| formula | space group | case | theory | remark | result |
|---|---|---|---|---|---|
| KMg2AgAs2 | I-42d | - | ML-r²SCAN+rVV10 | - | cohesive energy Ec 2.91 eV atom⁻¹ |
| InRh4Mn5 | P4/mmm, No. 123 | - | ML-DFT-r2SCAN | - | DOS(EF) 0.457 per eV per atom |
| film of P6/mmm TaB2(10-12) on Cmce LaOS(201), coincidence cell 4 | - | - | ML-r²SCAN+rVV10 with HSE06 band edges | this method failed a lab check | Schottky barrier height for holes 1.16 eV |
| Mg3Rh3Bi | R-3m | - | ML-DFT-r2SCAN | - | imaginary part of the interband dielectric function at 2 eV 21.0 |
| ZrTiZn4 | F-43m, No. 216 | - | ML-DFT-r2SCAN | - | universal anisotropy factor AU 0.0254 |
| Si0.76Zr0.12In0.12O1.94 glass | - | - | ML-r²SCAN+rVV10 | a learned potential made the glass | mean coordination of the cations 4.29 |
| Sr2Pd3AuSb4 | Pm, No. 6 | - | ML-DFT-r2SCAN | - | crystallographic density Dx 8.16 g cm⁻³ |
| NaAgF4 | I4/mcm | at 300 K | ML-DFT-r2SCAN | - | percentage of lattice thermal conductivity from wave-like tunnelling 17.2 |
| BaPt6Ge | R-3m | - | ML-DFT-r2SCAN | - | imaginary part of the interband dielectric function at 5 eV 6.24 |
| C15H7N5Se | P21 | - | ML-DFT-r2SCAN | - | energy offset of the second conduction band from the first 0.01 eV |
| KMn2I3 | I4/mmm, No. 139 | - | ML-r²SCAN+rVV10 | - | V/N 34.2 Å³ per atom |
| ZrCo3B | Pm-3m | - | ML-DFT-r2SCAN | - | imaginary part of the interband dielectric function at 0.5 eV 36.9 |